According to ML-r²SCAN+rVV10, amorphous Al–Ta–B–O (15.9 at.% Al, 15.3 at.% Ta, 2.7 at.% B and 66.1 at.% O) (remark: a learned potential made the glass) has a Young's modulus of elasticity of 105 GPa.
According to ML-r2SCAN, Ba4Sr5Ca2 in C2/m has a K0 of 10.5 GPa.